# A fitted model's guesses for real and hypothetical materials (not simulated directly)

When a monoclinic CuAl(11-2) contact to cubic ScF3(110) is calculated with ML-r²SCAN+rVV10 with HSE06 band edges (remark: this method failed a lab check), the Schottky barrier height for electrons is 1.77 eV.

When Cmcm Nb2B3(010) on Fm-3m HfO2(110) is calculated with ML-r²SCAN+rVV10 with HSE06 band edges (remark: this method failed a lab check), the Schottky barrier height for electrons is 1.55 eV.

When Fm-3m NbN(100) on Cc Ga2Se3(010), fit 2 is calculated with ML-r²SCAN+rVV10 with HSE06 band edges (remark: this method failed a lab check), the Schottky barrier height for electrons is 0.86 eV.

We ran ML-r²SCAN+rVV10 with HSE06 band edges on a MoSi2-type TaNi2(110) contact to cubic ZnS(111)A (remark: this method failed a lab check) and found that its Schottky barrier height for electrons is 1.50 eV.

We ran ML-r²SCAN+rVV10 with HSE06 band edges on a hexagonal Ru(10-10) contact to tetragonal BaS3(001) (remark: this method failed a lab check) and found that its Schottky barrier height for electrons is 1.02 eV.

We ran ML-r²SCAN+rVV10 with HSE06 band edges on an orthorhombic Ir2Si(100) contact to monoclinic Y2GeO5(10-1) (remark: this method failed a lab check) and found that its Schottky barrier height for electrons is 2.14 eV.

We ran ML-r²SCAN+rVV10 with HSE06 band edges on a tetragonal FeNi(100) contact to zinc-blende AlSb(100) (remark: this method failed a lab check) and found that its Schottky barrier height for electrons is 1.15 eV.

When Fm-3m CoSi2(111) on P-3m1 Ge2As2Te5(0001) is calculated with ML-r²SCAN+rVV10 with HSE06 band edges (remark: this method failed a lab check), the Schottky barrier height for electrons is 0.14 eV.